Machine-learning estimates (not calculations):

Compound & Symmetry & Functional & Elastic constant (C33) [GPa] \\
\hline
Cl5 Cs2 Pr1 & Pnma & ML-r²SCAN+rVV10 & 36 \\
Cl9 Mo3 Rb1 & P$\bar{3}$ & ML-r²SCAN+U & 31 \\
La$_3$Y$_2$Se$_4$S & Pmmm, #47 & ML-r²SCAN+rVV10 & 143 \\
Cu2NiGeS4 & C2 & ML-r²SCAN+rVV10 & 132 \\
MnPd$_3$Cu$_4$ & Immm, #71 & ML-r²SCAN & 211 \\
La6NiZn5 & Immm & ML-r²SCAN & 80 \\
ZnAg$_2$SnSe$_2$S$_2$ & C2/c, #15 & ML-r²SCAN & 72 \\
MnBi2Te6RuRh3 & P4/nmm & ML-r²SCAN+rVV10 & 144 \\
Hf1 O7 Ru1 Sr3 & I4mm & ML-r²SCAN & 269 \\
Co$_2$Ni & Pnma, #62 & ML-r²SCAN & 391 \\
FeTaPb$_3$ & P2$_1$/m, #11 & ML-r²SCAN+rVV10 & 73 \\
WMo$_2$GaB$_3$ & Cmcm, #63 & ML-r²SCAN & 482 \\
SmPt2As2 & I4/mmm & ML-r²SCAN & 198 \\
Ni$_3$Ge$_4$MoSe$_2$S$_{11}$ & P$\bar{6}$m2, #187 & ML-r²SCAN+rVV10 & 26 \\
La3CuAu & Cmcm & ML-r²SCAN & 71 \\
La$_4$NTe$_2$S & P2/m, #10 & ML-r²SCAN+rVV10 & 118 \\
Sc$_{10}$Sn$_3$Te$_3$ & P$\bar{6}$2m, #189 & ML-r²SCAN & 135 \\
Rb$_2$AuAsS$_4$ & P6$_3$, #173 & ML-r²SCAN+rVV10 & 30 \\
RhP2 & Cmmm & ML-r²SCAN & 391 \\
VMn$_8$Sn$_4$ & Pm, #6 & ML-r²SCAN & 128 \\
Tl$_3$Mo$_2$Br$_9$ & P6$_3$/mmc, #194 & ML-r²SCAN+U+rVV10 & 32 \\
Ti2Fe2IrPt & Fmm2 & ML-r²SCAN & 312 \\
Pd5Zn & Cmmm & ML-r²SCAN & 217 \\
Ti$_2$Ni$_5$Ga & I4/mmm, #139 & ML-r²SCAN & 247 \\
LaZr$_{12}$In$_3$ & P4/mmm, #123 & ML-r²SCAN & 130 \\
TaIrZn & Imm2, #44 & ML-r²SCAN & 369 \\
BaScHo & C2/m, #12 & ML-r²SCAN+rVV10 & 41 \\
Sr$_4$BiSbO$_8$ & Cmmm, #65 & ML-r²SCAN+U & 207 \\
Zr5Co6Zn & Immm & ML-r²SCAN & 236 \\
Sr$_3$ScNb$_2$Br$_9$ & P$\bar{3}$m1, #164 & ML-r²SCAN & 46 \\
Hf$_6$CrGa$_2$ & P$\bar{6}$2m, #189 & ML-r²SCAN & 150 \\
Zr$_3$Mn$_2$Pd & P4/mmm, #123 & ML-r²SCAN & 132 \\